Estimated by a model fitted to DFT

We ran surrogate r2SCAN+rVV10 on the orthorhombic Ru2Si(100)/cubic ScPd3(110) interface and found that its interface separation energy is 4.22 J/m^2.

When the cubic FeSi(100)/cubic NaI(110) interface is calculated with surrogate r2SCAN+rVV10, the interface separation energy is 0.72 J/m^2.

When the cubic NbN(100)/orthorhombic BaZnOS(010) interface is calculated with surrogate r2SCAN+rVV10 (remark: this method failed a lab check: work of separation), the interface separation energy is 0.69 J/m^2.

We ran surrogate r2SCAN+rVV10 on P-4m2 InGaAs2(100) [zincblende (110)] on P21/c As2S3(010) and found that its interface separation energy is 0.37 J/m^2.

We ran surrogate r2SCAN+rVV10 on I4/mcm SrS2(001) on R-3m Tl2O(0001) and found that its interface separation energy is 0.29 J/m^2.

When the rhombohedral Sb2Te2Se(0001)/tetragonal CaZnF4(112) interface is calculated with surrogate r2SCAN+rVV10, the interface separation energy is 0.27 J/m^2.

When Pm-3m ErMg(100) on P-6m2 ZrTe(11-20) is calculated with surrogate r2SCAN+rVV10, the interface separation energy is 2.04 J/m^2.

We ran surrogate r2SCAN+rVV10 on the cubic MgAu(110)/tetragonal MnPt(101) interface and found that its interface separation energy is 2.5 J/m^2.

We ran surrogate r2SCAN+rVV10 on the cubic Au(111)/hexagonal ScB2(0001) interface and found that its interface separation energy is 3.46 J/m^2.

When the cubic TiN(100)/tetragonal AgGaSe2(101) interface is calculated with surrogate r2SCAN+rVV10 (remark: this method failed a lab check: work of separation), the interface separation energy is 0.7 J/m^2.

We ran surrogate r2SCAN+rVV10 on the cubic V3Si(100)/cubic BP(110) interface (remark: this method failed a lab check: work of separation) and found that its interface separation energy is 3.23 J/m^2.

When the cubic Yb(100)/cubic ZnS(100) interface is calculated with surrogate r2SCAN+rVV10 (remark: this method failed a lab check: work of separation), the interface separation energy is 2.33 J/m^2.

We ran surrogate r2SCAN+rVV10 on Fm-3m LiH(100) on P4/nmm PrOCl(001) and found that its interface separation energy is 0.24 J/m^2.

We ran surrogate r2SCAN+rVV10 on Fd-3m LaRu2(110) on Pnma SrRuO3(100) and found that its interface separation energy is 3.61 J/m^2.

We ran surrogate r2SCAN+rVV10 on Pnma Sn2S3(001) on P-1 HfZrO4(001) [baddeleyite (001)] and found that its interface separation energy is 0.57 J/m^2.

We ran surrogate r2SCAN+rVV10 on the monoclinic NbTe2(20-1)/tetragonal Hf3Si2(110) interface and found that its interface separation energy is 2.63 J/m^2.

When In(101) on O-terminated delafossite-structured PtCoO2(0001) is calculated with surrogate r2SCAN+rVV10 (remark: this method has passed no lab check, and failed one on pairs that react), the work of interfacial separation per unit area is 2.79 J/m^2.

We ran surrogate r2SCAN+rVV10 on the cubic ZnSe(111)A/rhombohedral NaHoS2(0001) interface and found that its interface separation energy is 0.58 J/m^2.

When C2/m TaAs2(20-1) on Im-3m Na(110) is calculated with surrogate r2SCAN+rVV10, the interface separation energy is 1.47 J/m^2.

We ran surrogate r2SCAN+rVV10 on Fm-3m ScSb(100) on Fm-3m GeTe(100) (remark: this method failed a lab check: work of separation) and found that its interface separation energy is 1.16 J/m^2.

When the cubic MgPd(100)/cubic PrMg(110) interface is calculated with surrogate r2SCAN+rVV10, the interface separation energy is 2.81 J/m^2.

When the cubic LaPd3(110)/tetragonal SnO2(110) interface is calculated with surrogate r2SCAN+rVV10 (remark: this method failed a lab check: work of separation), the interface separation energy is 2.07 J/m^2.

We ran surrogate r2SCAN+rVV10 on Pm-3m RuAl(110) on Pm-3m LaPd3(100) and found that its interface separation energy is 3.56 J/m^2.

When Nb(110) on MnP-structured NiGe(210) is calculated with surrogate r2SCAN+rVV10 (remark: this method has passed no lab check, and failed one on pairs that react), the work of interfacial separation per unit area is 3.36 J/m^2.